Approximate values: calculated results with some random noise added.

Q: What is the approximate hybrid DFT (HSE06) association energy for B(Ga)[0] + N(As)[0] + 2 e⁻ → (B(Ga)–N(As))[−2] (positive = bound) for a B–N defect pair (B(Ga)–N(As)) in AsGa (remark: B_Ga–N_As(-2) has rearranged away from the named sites)? A: 0.55 eV.
The approximate DFT (r2SCAN) number for the grain-boundary segregation free energy ΔG_seg of Cl in Rh at 650 K is about -1.3 eV.
The ΔEc (In2Se3-tet relative to Mo0.5W0.5Te2) obtained with approximate r²SCAN+rVV10 with HSE06 band edges for In2Se3-tet on Mo0.5W0.5Te2 is 0.18 eV.
We consider Ge diffusing interstitially in β-N4Si3 (P6_3/m, charge state 0), for which the approximate hybrid DFT (HSE06) migration energy (Em) parallel to [0 0 1] is 0.0 eV.
For a Σ11(113) GB in copper with a monovacancy at the compressed site in a 2-fold simulation cell, the segregation energy per defect expected from approximate r²SCAN (VASP, on a learned potential's structure, cutoff ev: 450, mesh ang: 56) is 0.13 eV.
Within approximate DFT (r2SCAN), the migration barrier in the (0 0 1) plane for Sn diffusing interstitially in GaN (charge state +2) comes to 1.1 eV.
